Values estimated by a neural network:

| compound | space group | case | theory | heat-capacity-weighted anharmonic linewidth-to-frequency ratio in percent |
|---|---|---|---|---|
| FeZnGaTe₃ | No. 8 | at 300 K | ML-r2SCAN meta-GGA | 0.96 |
| BaSnWO₆ | No. 149 | at 300 K | ML-r2SCAN meta-GGA | 2.39 |
| ErS₂ | No. 14 | at 300 K | ML-r2SCAN meta-GGA | 2.13 |
| TbCu₂O₄ | No. 15 | at 300 K | ML-r2SCAN meta-GGA | 1.08 |